Estimated by a model fitted to DFT

* polar orthorhombic HfO2, V_Hf vacancy beside Y on the Hf site: ML-predicted HSE06 (remark: shallow levels aren't counted) transition level above valence band (-3/-5) 2.18 eV
* Hf0.5Zr0.5O2 in hafnia's polar orthorhombic form, with Hf and Zr in alternate (001) planes, N on O's site next to interstitial Na: ML-estimated HSE06 (remark: shallow levels aren't counted) transition level above valence band (+2/0) 1.73 eV
* wurtzite AlN, K on Al's site next to Sr on Al's site: ML-HSE06 (remark: shallow levels aren't counted) +1/0 thermodynamic level (from VBM) 1.09 eV
* wurtzite GaN (space group P63mc), complex of Al substituting for Ga and Cl on the N site: ML-predicted HSE06 (remark: shallow levels aren't counted) +2/0 thermodynamic level (from VBM) 2.97 eV
* diamond cubic Si (space group Fd-3m), N interstitial beside Zn replacing a Si atom: estimated HSE06 (remark: shallow levels aren't counted) transition level above valence band (0/-1) 0.48 eV